## In$_{0.5}$Al$_{0.5}$As/GaSb heterojunction grown on AlSb(001)
ML-HSE06 with spin–orbit coupling results
remark: this method failed a lab check
ΔE$_{c}$ (second layer relative to the first layer): 0.29 eV

## ordered SrSe$_{0.25}$Te$_{0.75}$ [Pm-3m]
ML-DFT-HSE06 results
predicted band gap: 2.56 eV

## Se$_{2}$Ge$_{2}$Sb$_{2}$P [C2/m]
ML-r2SCAN+rVV10 results
formation energy from the elements: -0.08 eV atom⁻¹

## RbSn$_{2}$Ge$_{3}$ [P2]
ML-DFT-r2SCAN results
ω$_{p}$: 2.38 eV

## TaV3Fe4Ru4Pt4 [I4/mmm]
ML-DFT-r2SCAN results
formation energy from the elements: -0.33 eV atom⁻¹

## Mg$_{3}$Cr$_{2}$F$_{12}$ [P2$_{1}$/c]
ML-DFT-r2SCAN results
effective mass of holes: 34 m₀

## InGaAs$_{2}$(100) [zincblende (110)]/Si$_{3}$Ge(112) [diamond structure (110)] interface
ML-r2SCAN+rVV10 results
remark: this method failed a lab check
interface separation energy: 2.12 J m-2

## MgAg/c-BN(110) Schottky junction
ML-r2SCAN with HSE06 band edges results
remark: this method failed a lab check
E$_{c}$ − E$_{F}$ at the interface: 2.06 eV

## Ca2Hf7O16 [R-3], temperature: 300
ML-DFT-r2SCAN results
isotropic average of the lattice thermal conductivity tensor at room temperature without isotopic disorder (phonon Boltzmann equation, r2SCAN meta-GGA): 4.7 W m-1 K-1

## Li$_{2}$Sn(CoO$_{3}$)$_{2}$ [R-3]
ML-DFT-HSE06 results
predicted band gap: 4.46 eV

## single-layer MoS$_{2}$ contacted by Cu(111)
ML-r2SCAN+rVV10 results
W$_{ad}$ (unrelaxed): 1.00 J m-2

## RuB$_{2}$(110)/AgScSe$_{2}$(10-10) interface
ML-r2SCAN+rVV10 results
remark: this method failed a lab check
interface separation energy: 1.52 J m-2